According to ML-r2SCAN meta-GGA, a (11-20) slab of sodium iodate in R3m, #160 (from the bulk band edges) has an ionization potential (IP) of 6.64 eV.

At the ML-r2SCAN with HSE06 band edges level, a gallium dopant on a germanium site in PbGe51 in R3, #146 (remark: further charges may be stable) shows a charge-state transition level (-/0) referenced to the VBM of 0.00 eV.

According to an ML model of a dielectric-dependent hybrid with spin–orbit coupling, Sr0.5Pb0.5GeO3/KTaO3 on SrTiO3(001) (remark: this method failed a lab check) has a conduction band step from the first layer to the second layer of 1.51 eV.

At the ML-r2SCAN meta-GGA level, a (11-20) slab of ZrCu2 in P6222, #180 shows a work function φ of 4.06 eV.

According to ML-r2SCAN meta-GGA, Co–B metallic glass (92 at.% Co and 8 at.% B) (remark: a learned potential made the glass; the modulus is about 15% above a fully relaxed glass's) has a modulus of elasticity of 158 GPa.

At the ML-r2SCAN meta-GGA level, a (101) slab of Sc2MgH2 in I4/mmm, #139 shows a specific surface energy of 1.25 J/m2.

At the ML-r2SCAN meta-GGA level, the neutral sulfur vacancy in Ta3S4 in P63/m, #176 (S-rich) shows an E_form of 3.68 eV.

At the ML-HSE06 hybrid DFT level, Sr(N3)F in P63/mmc, #194 shows a low-frequency dielectric constant of 8.5.

At the ML-r2SCAN meta-GGA level, Sr2Pt3 in R-3m, #166 shows a plasma frequency of 2.90 eV.

At the ML-r2SCAN on a learned potential's paths level, migration of the nitrogen vacancy in Mn2SnN in P63/mmc, #194 (path: the easiest) shows a migration barrier Em of 1.63 eV.

According to ML-r2SCAN+U+rVV10, Cu2Ni2(PO4)2(OH)2·5H2O in C2/c, #15 has an enthalpy of formation of -1.42 eV per atom.

According to ML-r2SCAN meta-GGA, a-Al0.7Sr0.16Si0.14Ox (remark: a learned potential made the glass) has a form. energy of -3.16 eV per atom.

At the ML-r2SCAN meta-GGA level, RbPaOS2 in P4/mmm, #123 shows an enthalpy of formation of -2.37 eV per atom.

At the ML-r2SCAN+rVV10 level, single-layer WSi2N4 on a Pd(110) electrode shows an unrelaxed interfacial cleavage energy of 0.77 J/m2.

At the ML-r2SCAN and HSE06 level, Gd3ZnAlS7 in P63, #173 shows an optical dielectric constant of 6.05.

At the ML-HSE06 hybrid DFT level, KNaTiO3 in C2/c, #15 (remark: without LO-TO splitting) shows a maximum zone-center phonon frequency (no LO-TO splitting) of 825 cm^-1.

According to ML-r2SCAN meta-GGA, Ga4O3(AlO3)2 in C2/m, #12 has an average electron effective mass of 0.34 m_0.

At the ML-r2SCAN+rVV10 level, the (100) surface of Sr2SeTe in P4/mmm (from the bulk band edges) shows an ionization potential (IP) of 4.74 eV.

According to ML-r2SCAN meta-GGA, YMgGa3 in I4mm has an enthalpy of formation of -0.44 eV per atom.

At the ML-r2SCAN+rVV10 level, RbHg2AlTe4 in P3121, #152 (at 300 K) shows a lattice thermal conductivity κ_pure of isotopically pure material of 0.36 W/mK.

According to ML-HSE06 hybrid DFT, a-Ga-Sr-La-O-N (cation ratio Ga:Sr:La = 49:35:16, N/(N+O) = 0.32) (remark: a learned potential made the glass) has a predicted gap with tail states of 3.11 eV.

According to ML-r2SCAN+rVV10, a-La0.48Ga0.22Mg0.15Zn0.15Ox (remark: a learned potential made the glass) has a density ρ of 5.65 g/cm3.

According to ML-HSE06 hybrid DFT, a (110) slab of cesium calcium fluoride in Pm-3m, #221 (from the bulk band edges) has an ionization potential (IP) of 9.62 eV.

According to ML-r2SCAN with HSE06 band edges, Mg5Ga2 on InGaAs2(001) (remark: this method failed a lab check) has an electron barrier height of -0.24 eV.

At the ML-r2SCAN meta-GGA level, Ba6Mg3VCd3W3O23 in P-1, #2 (remark: without LO-TO splitting) shows a maximum zone-center phonon frequency (no LO-TO splitting) of 826 cm^-1.

At the ML-r2SCAN meta-GGA level, a dilute Ta impurity in scandium in P63/mmc, #194 shows a solution enthalpy referenced to the pure solute element of 0.86 eV.

At the ML-r2SCAN+U+rVV10 level, Li3Cu3MgNiO8 in R-3m, #166 shows a hole effective mass mh* of 2.57 m_0.

At the ML-r2SCAN meta-GGA level, V2Te3 in P21/c shows an enthalpy of formation of -0.51 eV per atom.

At the ML-r2SCAN+rVV10 level, GeO2(0001) (quartz structure) covered by Ga(010) (remark: this method failed a lab check) shows a reversible work per unit area to separate the interface into two free surfaces of 0.28 J/m2.

According to ML-HSE06 hybrid DFT, CsBiO2 in Cmce has a predicted Eg of 3.50 eV.

At the ML-r2SCAN+rVV10 with HSE06 band edges level, Bi2Ru2O7(111) on top of Sc2O2S(0001) (remark: this method failed a lab check) shows an electron barrier height of 1.71 eV.

At the ML-r2SCAN+rVV10 level, ScPdSb(100) covered by NbP(101) (remark: this method failed a lab check) shows a work per unit area to separate the interface into two free surfaces of 2.18 J/m2.